Estimated by a model fitted to DFT

[estimated HSE06] silicon, nearest-neighbor pair of an extra, interstitial K atom and Cr at a Si site: neutral-state association energy = 0.33 eV
[ML-HSE06] monoclinic Ga2O3, complex of one Ag atom in place of a host Ga atom and a single Ga vacancy at nearest-neighbour separation: binding energy for all-neutral constituents = 1.55 eV
[ML-HSE06] diamond (C), N atom at an interstitial site beside Cr at a C site: binding energy (positive if they attract) (Cr_C(+1) + N_i(0) → Cr_C–N_i(+1)) = 3.04 eV
[ML-HSE06] ZB InP, Ca on the In site paired with S replacing a P atom: binding energy (Fermi level at the valence band's top) = 0.64 eV
[ML-estimated HSE06] zinc-blende GaAs [F-43m], substitutional Sr on the Ga sublattice beside O replacing an As atom: neutral-state association energy = 2.67 eV
[ML-estimated HSE06] MgO [Fm-3m], C on O's site next to P on O's site: fixed-charge binding energy for C_O(+4) + P_O(+1) → C_O–P_O(+5) = 2.04 eV
[ML-HSE06] wurtzite GaN, Be_Ga-Y_Ga complex: defect-pair binding energy for Be_Ga(0) + Y_Ga(0) → Be_Ga–Y_Ga(0) = 0.36 eV
[ML-HSE06] BN [F-43m], W on B's site next to interstitial Mn: binding energy associated with W_B(+1) + Mn_i(+1) → W_B–Mn_i(+2) = 0.5 eV